Estimated by a model fitted to DFT

P-3m1 Sc2C(01-11) on P63/mmc ZrNi3(0001) / surrogate r²SCAN+rVV10 / work of separation W_sep 2.9 J/m2
TaN(11-20) [P-62m]/α-GaF3(11-20) interface / surrogate r²SCAN+rVV10 (remark: this method failed a lab check: work of separation) / work of separation W_sep 1.2 J/m2
hexagonal GaN(10-10)/4H SiC(0001)A interface / surrogate r²SCAN+rVV10 / work of separation W_sep 3.8 J/m2
tetragonal Ti5Se4(110)/tetragonal Sr2TiO4(001) interface / surrogate r²SCAN+rVV10 (remark: this method failed a lab check: work of separation) / work of separation W_sep 0.9 J/m2
cubic Ca(111)/monoclinic Ta2Se3(10-1) interface / surrogate r²SCAN+rVV10 / work of separation W_sep 1.4 J/m2
orthorhombic Ru2Si(100)/hexagonal YSi2(11-20) interface / surrogate r²SCAN+rVV10 / work of separation W_sep 4.8 J/m2
face-centered cubic Al(110)/pyrite-type PdAs2(111) interface / surrogate r²SCAN+rVV10 / work of separation W_sep 2.2 J/m2
hexagonal Tm(0001)/monoclinic NbSb2(10-1) interface / surrogate r²SCAN+rVV10 / work of separation W_sep 2.6 J/m2